These calculated values have been blurred a little, so none is exact

α-quartz SiO2, C_O-C_O pair
functional: approximate HSE06
remark: the host may rearrange around C_O–C_O(+2)
ε(+2/0) referenced to the valence band edge: 2.47 eV